Properties predicted by machine learning for possibly hypothetical materials (not calculations):

K3Tl6GeBr11 (space group P-1) was studied in ML-r2SCAN+rVV10, without spin-orbit coupling, averaged at 300 K, over all directions, where its average hole effective mass equals 1.25 m0.
Within ML-r2SCAN on a learned potential's paths, Cd migration by the interstitial mechanism in Zn13CdP2Se11 (space group P-1) (charge: 1, path: the easiest) is found to have an activation energy for migration of 0.44 eV.
Within ML-r²SCAN, In and Y on each other's sites in Y3InC (space group Pm-3m) (charge: 0) is found to have an energy required to interchange two atoms on nearby lattice sites of 5.83 eV.
a-Mg–Al–Si–Ti–O–N (19.8 at.% Mg, 14.7 at.% Al, 8.7 at.% Si, 2.8 at.% Ti, 32.4 at.% O and 21.6 at.% N) was studied in an ML model of a learned potential, where its dens. equals 2.95 g/cc.